{"compound": "glassy B0.52Al0.48O1.018N0.321", "method": "ML-r2SCAN+rVV10", "remark": "a learned potential made the glass", "dens. [g cm⁻³]": 2.56}
{"compound": "amorphous Cu65In26Si9 oxide", "method": "ML-r2SCAN+rVV10", "remark": "a learned potential made the glass", "dens. [g cm⁻³]": 5.71}
{"compound": "glassy Ge23S77", "method": "ML-r2SCAN+rVV10", "remark": "a learned potential made the glass", "dens. [g cm⁻³]": 2.45}
{"compound": "non-crystalline Ti64Co26Zn10", "method": "ML-r²SCAN", "remark": "a learned potential made the glass", "dens. [g cm⁻³]": 5.88}
{"compound": "glassy (SnO2)0.82(GeO2)0.18", "method": "ML-r2SCAN+rVV10", "remark": "a learned potential made the glass", "dens. [g cm⁻³]": 6.19}
{"compound": "glassy 45.5Ta2O5·37.4HfO2·17.1La2O3", "method": "ML-r2SCAN+rVV10", "remark": "a learned potential made the glass", "dens. [g cm⁻³]": 7.87}
{"compound": "glassy Hf0.58Nb0.42O1.864N0.23", "method": "ML-r2SCAN+rVV10", "remark": "a learned potential made the glass", "dens. [g cm⁻³]": 7.43}
{"compound": "non-crystalline Fe33Lu30Co16P21", "method": "ML-r²SCAN", "remark": "a learned potential made the glass", "dens. [g cm⁻³]": 9.30}